ML estimates for real and hypothetical materials (not calculations):

When Ta3Nb3Ni2 [R-3m] is calculated with ML-r²SCAN, the Re ε_r at 633 nm wavelength is -6.9. When Pt5Ni4 [I4/mmm] is calculated with ML-r²SCAN, the Re ε_r at 633 nm wavelength is -18.3. When Nd₂YTe₄ [I4̄2d] is calculated with ML-r²SCAN+rVV10, the Re ε_r at 633 nm wavelength is 10.7. We ran ML-r²SCAN on Ir₂Ga₉ [Pc] and found that its Re ε_r at 633 nm wavelength is 11.1. We ran ML-r²SCAN on Ca₇ZnSi₈Pt₈ [Pmc2₁] and found that its Re ε_r at 633 nm wavelength is 0.9. When HfFe₅Ga₆ [Immm] is calculated with ML-r²SCAN, the Re ε_r at 633 nm wavelength is 0.6. When SrFeZnGa2 [P4/mmm] is calculated with ML-r²SCAN, the Re ε_r at 633 nm wavelength is 11.1. We ran ML-r²SCAN on AlV₂Si₇N [R3m] and found that its Re ε_r at 633 nm wavelength is 14.2.